Within ML-r2SCAN, HfCoC<sub>2</sub> [Amm2] is found to have a reflectance R(λ<sub>dip</sub>) of 39.4 %.
Within ML-r2SCAN, Sc<sub>3</sub>Rh<sub>2</sub>CuNi<sub>3</sub> [P-62m] is found to have a reflectance R(λ<sub>dip</sub>) of 51.9 %.
PdZn<sub>2</sub>Co<sub>2</sub> [I4/mmm] was studied in ML-r2SCAN, where its reflectance R(λ<sub>dip</sub>) equals 50.7 %.
Hf2As3Cu [P4mm] was studied in ML-r2SCAN, where its reflectance R(λ<sub>dip</sub>) equals 42.0 %.
Within ML-r2SCAN, Y<sub>5</sub>Sc<sub>4</sub>Ru<sub>4</sub> [I4/m] is found to have a reflectance R(λ<sub>dip</sub>) of 51.2 %.
Within ML-r2SCAN, Sn2GeSbAu2 [P-1] is found to have a reflectance R(λ<sub>dip</sub>) of 64.9 %.
Within ML-r2SCAN, La2ScRh4Ge3 [P-4m2] is found to have a reflectance R(λ<sub>dip</sub>) of 44.0 %.
Within ML-r2SCAN, VNiIr<sub>6</sub> [Fm-3m] is found to have a reflectance R(λ<sub>dip</sub>) of 70.3 %.
Within ML-r2SCAN, SrV3S6 [P63/mcm] is found to have a reflectance R(λ<sub>dip</sub>) of 24.8 %.
Within ML-r2SCAN, La<sub>2</sub>TbScP<sub>4</sub> [P3m1] is found to have a reflectance R(λ<sub>dip</sub>) of 33.5 %.
LaNbRuAs<sub>2</sub> [I-4m2] was studied in ML-r2SCAN, where its reflectance R(λ<sub>dip</sub>) equals 43.5 %.
Within ML-r2SCAN, SrCu<sub>2</sub>Al<sub>2</sub> [P4/mmm] is found to have a reflectance R(λ<sub>dip</sub>) of 55.9 %.
Within ML-r2SCAN, Nb<sub>6</sub>Si<sub>5</sub> [Ccce] is found to have a reflectance R(λ<sub>dip</sub>) of 46.0 %.
Al<sub>4</sub>Pt<sub>2</sub>CuZn [R-3m] was studied in ML-r2SCAN, where its reflectance R(λ<sub>dip</sub>) equals 51.3 %.
Within ML-r2SCAN, SrAu4Bi [F-43m] is found to have a reflectance R(λ<sub>dip</sub>) of 49.6 %.
Au<sub>2</sub>ZnIn<sub>2</sub> [P6<sub>3</sub>/mmc] was studied in ML-r2SCAN, where its reflectance R(λ<sub>dip</sub>) equals 66.0 %.
Ca<sub>2</sub>Y<sub>18</sub>AlSi<sub>4</sub>Bi<sub>6</sub> [Fm-3m] was studied in ML-r2SCAN, where its reflectance R(λ<sub>dip</sub>) equals 37.0 %.
Mg<sub>2</sub>ZrZn<sub>4</sub> [Immm] was studied in ML-r2SCAN, where its reflectance R(λ<sub>dip</sub>) equals 56.6 %.
cubic NaMn<sub>7</sub>O<sub>12</sub> was studied in ML-r2SCAN+U, where its reflectance R(λ<sub>dip</sub>) equals 13.3 %.
Within ML-r2SCAN, BaMgTa<sub>3</sub>Ti<sub>3</sub>PtRh [F-43m] is found to have a reflectance R(λ<sub>dip</sub>) of 50.3 %.
Within ML-r2SCAN+U, BeNd<sub>2</sub>Mn<sub>2</sub>O<sub>7</sub> [I4/mmm] is found to have a reflectance R(λ<sub>dip</sub>) of 8.0 %.
Within ML-r2SCAN, Zr<sub>3</sub>Os<sub>2</sub>Cd<sub>2</sub> [I4/mmm] is found to have a reflectance R(λ<sub>dip</sub>) of 48.9 %.
Ni<sub>4</sub>HfZn<sub>5</sub> [P4/mmm] was studied in ML-r2SCAN, where its reflectance R(λ<sub>dip</sub>) equals 39.3 %.
EuScPt<sub>2</sub>In [I-4m2] was studied in ML-r2SCAN, where its reflectance R(λ<sub>dip</sub>) equals 38.1 %.